Estimates for ideal, clean interfaces

Calculations on Fm-3m PrH2(111) on I41/amd TbPO4(110) with estimated r2SCAN+rVV10 (remark: this method failed a lab check: work of separation) yield a work of separation (WoS) of 1.07 J/m^2.

With estimated r2SCAN+rVV10, we obtain for R3m NiS(02-21) on P63/m Ti3Se4(10-10) a work of separation (WoS) of 1.79 J/m^2.

Calculations on Ca(111) on ZnWO4(010) (wolframite structure) with estimated r2SCAN+rVV10 (remark: this method failed a lab check: a work of adhesion's change between two substrates) yield an interfacial cleavage energy of 1.88 J/m^2.

With estimated r2SCAN+rVV10, we obtain for Sr4As2O(001) (I4/mmm) covered by ZrO2(110) (Pca21) a work of separation (WoS) of 1.82 J/m^2.

With estimated r2SCAN+rVV10, we obtain for Pmmn RuB2(100) on Fm-3m Al(100) a work of separation (WoS) of 2.78 J/m^2.

Calculations on CaNb2O6(100) (Pbcn) covered by MgMoN2(0001) (P63/mmc) with estimated r2SCAN+rVV10 yield a work of separation (WoS) of 3.16 J/m^2.

Calculations on Cu3Al(100) (Pmmn) covered by YCu5(0001) (P6/mmm) with estimated r2SCAN+rVV10 yield a work of separation (WoS) of 3.25 J/m^2.

With estimated r2SCAN+rVV10, we obtain for SiSe2(100) (Ibam) covered by In(101) (I4/mmm) (remark: this method failed a lab check: work of separation) a work of separation (WoS) of 0.2 J/m^2.

With estimated r2SCAN+rVV10, we obtain for NbRu(101) (P4/mmm) covered by YH2(111) (Fm-3m) a work of separation (WoS) of 2.62 J/m^2.

Calculations on AlGaAs2(001) (P-4m2) [zincblende (100)] covered by Mg2SiO4(101) (Pnma) with estimated r2SCAN+rVV10 yield a work of separation (WoS) of 1.46 J/m^2.

Calculations on SrMg2Sb2(0001) (P-3m1) covered by Th2N2Te(101) (I4/mmm) with estimated r2SCAN+rVV10 yield a work of separation (WoS) of 0.89 J/m^2.

With estimated r2SCAN+rVV10, we obtain for P63/mmc Zr(10-11) on P-6m2 TaN(10-10) a work of separation (WoS) of 3.86 J/m^2.

Calculations on CaMg2As2(10-11) (P-3m1) covered by In(001) (I4/mmm) with estimated r2SCAN+rVV10 (remark: this method failed a lab check: work of separation) yield a work of separation (WoS) of 0.66 J/m^2.

Calculations on RuP2(101) (Pnnm) covered by ZrGe2(010) (Cmcm) with estimated r2SCAN+rVV10 (remark: this method failed a lab check: work of separation) yield a work of separation (WoS) of 3.2 J/m^2.

With estimated r2SCAN+rVV10, we obtain for Cs2PtCl6(100) (Fm-3m) covered by TiAl(001) (P4/mmm) (remark: this method failed a lab check: work of separation) a work of separation (WoS) of 0.6 J/m^2.

Calculations on TiAlN2(110) (P4/mmm) [rock salt (100)] covered by Pb(111) (Fm-3m) with estimated r2SCAN+rVV10 yield a work of separation (WoS) of 0.76 J/m^2.

Calculations on LaOS(201) (Cmce) covered by GeTe(100) (Fm-3m) with estimated r2SCAN+rVV10 yield a work of separation (WoS) of 0.84 J/m^2.

Calculations on the interface between Sc(0001) and B-terminated AlB2(0001) with estimated r2SCAN+rVV10 (remark: this method has passed no lab check, and failed one on pairs that react) yield an interfacial cleavage energy of 5.02 J/m^2.

With estimated r2SCAN+rVV10, we obtain for TbMg(100) (Pm-3m) covered by CaAg(010) (Cmcm) a work of separation (WoS) of 1.49 J/m^2.

With estimated r2SCAN+rVV10, we obtain for I4/m Ti5Se4(100) on Pm-3m ErMg(111) a work of separation (WoS) of 1.71 J/m^2.

With estimated r2SCAN+rVV10, we obtain for CaBr2(100) (Pnnm) covered by Na(100) (Im-3m) (remark: this method failed a lab check: work of separation) a work of separation (WoS) of 0.19 J/m^2.

Calculations on Fm-3m DyH2(110) on P21/m PbTi3O7(100) with estimated r2SCAN+rVV10 (remark: this method failed a lab check: work of separation) yield a work of separation (WoS) of 1.63 J/m^2.

With estimated r2SCAN+rVV10, we obtain for Ir(111) on TiSi2(111) (C54 structure) (remark: this method has passed no lab check, and failed one on pairs that react) an interfacial cleavage energy of 4.18 J/m^2.

Calculations on Cu2CdGeSe4(001) (I-42m) covered by BaSnO3(100) (Pm-3m) with estimated r2SCAN+rVV10 yield a work of separation (WoS) of 0.74 J/m^2.

Calculations on AlB2(10-11) (P6/mmm) covered by AuSn(10-11) (P63/mmc) with estimated r2SCAN+rVV10 yield a work of separation (WoS) of 1.63 J/m^2.

Calculations on Pnma TiSi(001) on P-3m1 CaMg2N2(10-11) with estimated r2SCAN+rVV10 (remark: this method failed a lab check: work of separation) yield a work of separation (WoS) of 1.87 J/m^2.

With estimated r2SCAN+rVV10, we obtain for Ni3C(01-12) (R-3c) covered by Ti3Se4(10-10) (P63/m) a work of separation (WoS) of 2.2 J/m^2.

With estimated r2SCAN+rVV10, we obtain for SrF2(111) (Fm-3m) covered by Fe(110) (Im-3m) (remark: this method failed a lab check: work of separation) a work of separation (WoS) of 0.54 J/m^2.

With estimated r2SCAN+rVV10, we obtain for RbAu(100) (Pm-3m) covered by CuAu(101) (P4/mmm) (remark: this method failed a lab check: work of separation) a work of separation (WoS) of 1.3 J/m^2.

With estimated r2SCAN+rVV10, we obtain for BaHBr(001) (P4/nmm) covered by TmTl(111) (Pm-3m) (remark: this method failed a lab check: work of separation) a work of separation (WoS) of 0.61 J/m^2.

With estimated r2SCAN+rVV10, we obtain for the interface between Pb(111) and YSi(111) (remark: this method has passed no lab check, and failed one on pairs that react) an interfacial cleavage energy of 1.17 J/m^2.

With estimated r2SCAN+rVV10, we obtain for KAuO2(010) (Pmmm) covered by MgPd(110) (Pm-3m) (remark: this method failed a lab check: work of separation) a work of separation (WoS) of 0.23 J/m^2.